Estimates only: a machine-learned model predicted what each named method would give, and no value below is a calculation or measurement. Some random noise has been added.

The surrogate r2SCAN bulk-to-interface segregation energy for the Li (bcc)/SiGe(110) interface with one Se atom in place of a host Si atom (remark: an idealized interface) is -2.0 eV.
Here the segregation energy (final minus initial energy as the dopant leaves the semiconductor interior for the best interface site) for S occupying one Ge site at the Ge(001) face beneath a layer of Ca (remark: an idealized interface) is given by surrogate r2SCAN as -4.9 eV.
With surrogate r2SCAN, the best-site segregation energy for the F_i defect at the buried interface of amorphous Ti0.8Si0.2O2-covered SiGe(001) (remark: an idealized interface; a learned potential made the glass) is -1.8 eV.
The entry for B on a host lattice site at the interface of Si(111) with an overlayer of TiNi2Ga (remark: an idealized interface) records the surrogate r2SCAN bulk-to-interface transfer energy (dopant energy at the best interface site minus that in the semiconductor) as 0.0 eV.
Result for one O atom in an interstitial position at the interface between PdGe and Si(001) (remark: an idealized interface), surrogate r2SCAN level, segregation energy (final minus initial energy as the dopant leaves the semiconductor interior for the best interface site): -0.3 eV.
Within surrogate r2SCAN, the best-site segregation energy for an interstitial Ru atom at the plane of contact between Sc and Ge(110) (remark: an idealized interface) comes to about -3.09 eV.
The predicted segregation energy for one Cr atom in an interstitial position at an interface site in the ScNi2Ga (relaxed from COD 1523490)/Si(001) stack (remark: an idealized interface), using surrogate r2SCAN, is -1.6 eV.
If you need the dopant segregation energy (best interface site relative to the semiconductor interior, negative if the interface is preferred) for one Ag atom in an interstitial position at the interface of Ge(111) with an overlayer of TiGe2 (remark: an idealized interface), surrogate r2SCAN gives -1.11 eV.
The surrogate r2SCAN bulk-to-interface transfer energy (dopant energy at the best interface site minus that in the semiconductor) for Se on a host lattice site placed at the YZn-on-Si(110) interface (remark: an idealized interface) is -3.75 eV.
The table lists the surrogate r2SCAN bulk-to-interface segregation energy for SrSi (relaxed from COD 1538529) on Si(110) with N on the Si sublattice at the interface (remark: an idealized interface) as -2.2 eV.
Here the interface segregation energy (lowest-energy interface site minus semiconductor bulk site) for a single Na interstitial at the interface that Si(110) forms with V3Ge (relaxed from COD 1538974) (remark: an idealized interface) is given by surrogate r2SCAN as -1.4 eV.
Note that the surrogate r2SCAN bulk-to-interface segregation energy for Se at a site normally held by Ge at the interface that Ge(001) forms with PtGe2 (remark: an idealized interface) is about -2.3 eV.
Applied to an interstitial Pt atom at the Cd (hcp)/Ge(001) interface (remark: an idealized interface), surrogate r2SCAN gives the interface segregation energy as -1.8 eV.
